Estimated by a model fitted to DFT

Pnma IrGe(011) on R-3m LiCoO2(0001) by ML-r2SCAN+rVV10 (remark: this method failed a lab check: work of separation) → work of interfacial separation 0.9 J m⁻²
CrB(111)/TbHg(111) junction by ML-r2SCAN+rVV10 → work of interfacial separation 3.1 J m⁻²
SrBi$_2$Ta$_2$O$_9$(100)/CaO(100) junction by ML-r2SCAN+rVV10 → work of interfacial separation 1.2 J m⁻²
CuZn(110) in contact with CrB-type NbB(111) by ML-r2SCAN+rVV10 (remark: this method has passed no lab check, and failed one on pairs that react) → work of separation (WoS) 3.3 J m⁻²
Pm-3m NbO(110) on P-3m1 MgI2(0001) by ML-r2SCAN+rVV10 (remark: this method failed a lab check: work of separation) → work of interfacial separation 0.4 J m⁻²
V(100)/Ti$_2$O(10-10) junction by ML-r2SCAN+rVV10 → work of interfacial separation 4.5 J m⁻²
LaPt$_2$(110)/Hf$_2$Te(001) junction by ML-r2SCAN+rVV10 → work of interfacial separation 1.9 J m⁻²
I-42m Zr3GeO8(101) on R-3c InF3(01-12) by ML-r2SCAN+rVV10 → work of interfacial separation 1.3 J m⁻²
ZnGa$_2$O$_4$(100)/TiPtGe(100) junction by ML-r2SCAN+rVV10 → work of interfacial separation 2.9 J m⁻²
C2/m As2Te3(100) on P21/c NdPO4(010) by ML-r2SCAN+rVV10 → work of interfacial separation 0.2 J m⁻²
Nb(110) in contact with Ta-terminated TaN(10−12) (tungsten carbide type) by ML-r2SCAN+rVV10 (remark: this method has passed no lab check, and failed one on pairs that react) → work of separation (WoS) 4 J m⁻²
NdSb(100)/NaLuS$_2$(0001) junction by ML-r2SCAN+rVV10 (remark: this method failed a lab check: work of separation) → work of interfacial separation 0.4 J m⁻²
TiRe(110)/TiPtGe(110) junction by ML-r2SCAN+rVV10 (remark: this method failed a lab check: work of separation) → work of interfacial separation 5.1 J m⁻²
Co$_2$AlSi$_2$(0001)/Ni$_3$N(0001) junction by ML-r2SCAN+rVV10 → work of interfacial separation 4.3 J m⁻²
Cmcm YGe3(010) on R-3m NaN3(11-20) by ML-r2SCAN+rVV10 (remark: this method failed a lab check: work of separation) → work of interfacial separation 0.7 J m⁻²
Mo(111)/Hf$_5$Si$_3$(10-11) junction by ML-r2SCAN+rVV10 → work of interfacial separation 4.1 J m⁻²
Nb$_3$Te(100)/GeAsSe(001) junction by ML-r2SCAN+rVV10 (remark: this method failed a lab check: work of separation) → work of interfacial separation 2.4 J m⁻²
HfSe$_3$(001)/Si$_3$Ge(112) [diamond structure (110)] junction by ML-r2SCAN+rVV10 → work of interfacial separation 1.5 J m⁻²
LiBr(100)/La$_2$TiO$_5$(100) junction by ML-r2SCAN+rVV10 → work of interfacial separation 1 J m⁻²
LaMg$_3$(110)/Mo$_2$GaC(10-10) junction by ML-r2SCAN+rVV10 → work of interfacial separation 2.3 J m⁻²
Ca$_2$Si(011)/K$_2$S$_3$(100) junction by ML-r2SCAN+rVV10 → work of interfacial separation 1.8 J m⁻²
P21/m HfTe3(001) on R-3m SmSI(0001) by ML-r2SCAN+rVV10 (remark: this method failed a lab check: work of separation) → work of interfacial separation 0.2 J m⁻²
Ti(0001)/V$_2$B$_3$(010) junction by ML-r2SCAN+rVV10 → work of interfacial separation 5.3 J m⁻²
Fm-3m SrSe(100) on Fd-3m ZnAl2S4(100) by ML-r2SCAN+rVV10 → work of interfacial separation 0.4 J m⁻²